{"compound": "4H-SiC–Zr0.8Dy0.2O1.9 interface", "method": "ML-r2SCAN with hybrid band edges", "remark": "a learned potential made the glass; this method failed a lab check; 4f levels left out", "electron barrier [eV]": 0.3}
{"compound": "InZnCdOF5", "space_group": "P2_1/c", "method": "ML-r2SCAN+rVV10", "predicted band gap [eV]": 2.1}
{"compound": "NiTiP", "space_group": "P-62m", "system": "(11-22) facet", "method": "ML-DFT-r2SCAN", "work function [eV]": 4.1}
{"compound": "P6/mmm MgB2(10-11) on Pm-3m CoGa(110)", "method": "ML-r2SCAN+rVV10", "remark": "this method failed a lab check", "work of separation [J/m²]": 2.9}
{"compound": "Ni3Nb", "space_group": "Pmma", "system": "(110) facet", "method": "ML-DFT-r2SCAN", "work function [eV]": 4.6}
{"compound": "TaLiCs2S4", "space_group": "Fddd", "method": "ML-DFT-HSE06", "electronic permittivity": 3.4}
{"compound": "PbSn0.5Ti0.5O3/BaZr0.5Sn0.5O3 on PrScO3(001)", "method": "an ML model of a dielectric-dependent hybrid with spin–orbit coupling", "remark": "this method failed a lab check", "hole barrier from the first layer into the second [eV]": 1.2}
{"compound": "Ag3K2Rb7N2I6", "space_group": "R-3m", "system": "neutral I-site vacancy, in the iodine-rich limit", "method": "ML-r2SCAN+rVV10", "formation energy [eV]": 3.7}
{"compound": "U2CaO2Cl10", "space_group": "P-1", "method": "ML-DFT-r2SCAN", "electron effective mass [electron masses]": 37}
{"compound": "In0.1875Al0.25Ga0.5625As/Ga0.125Al0.875As heterojunction on a (001) InP substrate", "method": "ML-HSE06 with spin–orbit coupling", "remark": "this method failed a lab check", "electron barrier from the first layer into the second [eV]": 0.3}
{"compound": "Pb2Ca3As4", "space_group": "C2/c", "method": "ML-HSE06 with spin-orbit coupling where it matters, over all directions", "electron effective mass [electron masses]": 0.3}
{"compound": "Ag12FeIn3F24", "space_group": "P4/mmm", "method": "ML-r2SCAN+rVV10", "remark": "without LO-TO splitting", "highest zone-center phonon [cm⁻¹]": 526}
{"compound": "VZrGaBi2O9", "space_group": "P1", "method": "ML-DFT-r2SCAN", "electronic permittivity by r2SCAN": 5.4}
{"compound": "Ge14H15NO", "space_group": "P-1", "method": "ML-r2SCAN+rVV10", "electron effective mass [electron masses]": 0.7}
{"compound": "PdLi2GeS4", "space_group": "Cmm2", "method": "ML-DFT-HSE06", "electronic permittivity": 5.3}
{"compound": "Zn16V8La7Sr", "space_group": "Cmcm", "method": "ML-DFT-r2SCAN", "plasma frequency [eV]": 1.6}
{"compound": "CaSbF7", "space_group": "P-1", "method": "ML-DFT-r2SCAN", "electron effective mass [electron masses]": 1.0}
{"compound": "Sc5Pt4Zn", "space_group": "P4/mmm", "method": "ML-DFT-r2SCAN", "shear modulus [GPa]": 47}
{"compound": "Sn2MnS2F2", "space_group": "C2/m", "system": "(001) facet", "method": "ML-r2SCAN+rVV10", "surface energy [J/m²]": 0.2}
{"compound": "CuSr2SeO6", "space_group": "I4/m", "system": "(112) facet", "method": "ML-r2SCAN+U+rVV10", "ionization energy [eV]": 6.5}
{"compound": "V2TaC3", "space_group": "P-3m1", "system": "Ta–C antisite pair, charge: 0", "method": "ML-DFT-r2SCAN", "energy to exchange two nearby atoms [eV]": 8.8}
{"compound": "Mo3Ge/4H-SiC(0001) metal-semiconductor junction", "method": "ML-DFT-r2SCAN", "interface energy [J/m²]": 2.1}
{"compound": "Ca7In2Hg7Ge8Te32", "space_group": "P-1", "system": "(100) surface", "method": "ML-r2SCAN+rVV10", "ionization energy [eV]": 5.1}
{"compound": "Mg2BrCl3", "space_group": "R-3m", "system": "Se on Br's site", "method": "ML-r2SCAN+rVV10 with HSE06 band edges", "remark": "further charges may be stable", "transition level above valence band (+1/0) [eV]": 1.4}
{"compound": "ZrS2 (zirconium(IV) sulfide)", "space_group": "R-3m", "system": "H in an interstitial position, optimal growth conditions for forming the defect", "method": "ML-r2SCAN+rVV10 with HSE06 band edges", "remark": "further charges may be stable", "formation energy with Fermi level in mid gap [eV]": 0.7}
{"compound": "ZnPtTa", "space_group": "P-62m", "method": "ML-DFT-r2SCAN", "formation energy [eV per atom]": -0.5}
{"compound": "Ta6U2Hf3N2O3", "space_group": "P4/nmm", "method": "ML-DFT-r2SCAN", "remark": "without LO-TO splitting", "highest zone-center phonon [cm⁻¹]": 586}
{"compound": "CdSeO3 (cadmium selenite)", "space_group": "P2_1/m", "method": "ML-DFT-r2SCAN", "static dielectric constant": 10}
{"compound": "Ag2SrO4", "space_group": "P4_2/mmc", "method": "ML-DFT-r2SCAN", "remark": "without LO-TO splitting", "highest zone-center phonon [cm⁻¹]": 615}
{"compound": "Rh(001)/rock salt-type BaO(001)", "method": "ML-r2SCAN+rVV10 with HSE06 band edges", "electron barrier [eV]": 1.4}
{"compound": "MgC2Pt2O6F6", "space_group": "P-1", "method": "ML-r2SCAN+rVV10 and HSE06", "electronic permittivity": 3.2}
{"compound": "SrB6 on Si(001)", "method": "ML-DFT-r2SCAN", "interface energy [J/m²]": 1.4}